# ML estimates for possibly hypothetical materials (not first-principles results)

1. amorphous Si51Zn29Ta11Hf9 oxide: ML-r2SCAN meta-GGA (remark: a learned potential made the glass) static dielectric constant 8.0
2. a-Hf₂₄Y₅.₅Ti₄.₈O₆₅.₈: ML-r2SCAN meta-GGA (remark: a learned potential made the glass) static dielectric constant 20.3
3. amorphous titanium-gallium-antimony-selenium (49 at.% Ti, 23 at.% Ga, 5 at.% Sb and 23 at.% Se): ML-r2SCAN meta-GGA (remark: a learned potential made the glass) static dielectric constant 17.7
4. amorphous Bi13Se81S6: ML-r2SCAN meta-GGA (remark: a learned potential made the glass) static dielectric constant 13.2
5. amorphous germanium-selenium-sulfur (54 at.% Ge, 31 at.% Se and 15 at.% S): ML-r2SCAN meta-GGA (remark: a learned potential made the glass) static dielectric constant 20.2
6. a-Si₂₇.₄Ca₉.₆O₅₉.₈N₃.₁: ML-r2SCAN meta-GGA (remark: a learned potential made the glass) static dielectric constant 6.49
7. a-Hf₂₁.₅Ta₉Y₁.₆O₆₇.₉: ML-r2SCAN meta-GGA (remark: a learned potential made the glass) static dielectric constant 19.2
8. a-Hf₁₅.₄Ta₁₂.₂Al₄.₅O₆₇.₉: ML-r2SCAN meta-GGA (remark: a learned potential made the glass) static dielectric constant 17.2
9. a-Zr₃₂.₂Y₁.₃O₆₆.₄: ML-r2SCAN meta-GGA (remark: a learned potential made the glass) static dielectric constant 24.1
10. a-Zr₂₂.₆Hf₅.₁Si₃.₄La₂.₇O₆₆.₂: ML-r2SCAN meta-GGA (remark: a learned potential made the glass) static dielectric constant 21.0
11. amorphous Se81Ga19 oxide: ML-r2SCAN meta-GGA (remark: a learned potential made the glass) static dielectric constant 8.9
12. amorphous Zr46Bi21Te17Ti16 oxide: ML-r2SCAN meta-GGA (remark: a learned potential made the glass) static dielectric constant 22.5
13. a-Ti₁₅.₈Ta₁₃.₂La₂.₅O₆₈.₅: ML-r2SCAN meta-GGA (remark: a learned potential made the glass) static dielectric constant 24.5
14. a-Hf₂₃.₅K₁₁.₆P₃.₅O₆₁.₅: ML-r2SCAN meta-GGA (remark: a learned potential made the glass) static dielectric constant 12.7
15. a-Ga₂₀.₉Al₁₁.₇Zn₉.₂O₅₈.₂: ML-r2SCAN meta-GGA (remark: a learned potential made the glass) static dielectric constant 10.7
16. amorphous germanium-antimony-sulfur (24 at.% Ge, 21 at.% Sb and 55 at.% S): ML-r2SCAN meta-GGA (remark: a learned potential made the glass) static dielectric constant 14.8
17. amorphous Si69Al18B13 oxynitride with 39% N: ML-r2SCAN meta-GGA (remark: a learned potential made the glass) static dielectric constant 6.03
18. a-Si₂₅.₁₈Li₆.₁₂P₃.₉₆Mg₀.₇₂O₆₄.₀₃: ML-r2SCAN meta-GGA (remark: a learned potential made the glass) static dielectric constant 4.61
19. amorphous Ag73Y20B7 oxide: ML-r2SCAN meta-GGA (remark: a learned potential made the glass) static dielectric constant 16.9
20. a-In₂₃.₁Zn₁₄.₃Sn₄.₆O₅₈.₁: ML-r2SCAN meta-GGA (remark: a learned potential made the glass) static dielectric constant 15.3
21. amorphous germanium-silicon-antimony (39 at.% Ge, 32 at.% Si and 29 at.% Sb): ML-r2SCAN meta-GGA (remark: a learned potential made the glass) static dielectric constant 22.1
22. amorphous Lu69Nb31 oxynitride with 50% N: ML-r2SCAN meta-GGA (remark: a learned potential made the glass) static dielectric constant 21.7
23. a-B₂₅.₈Pb₆.₇La₄.₄W₂.₈O₆₀.₃: ML-r2SCAN meta-GGA (remark: a learned potential made the glass) static dielectric constant 10.0
24. amorphous W31In27Zr22Sn20 oxide: ML-r2SCAN meta-GGA (remark: a learned potential made the glass) static dielectric constant 15.3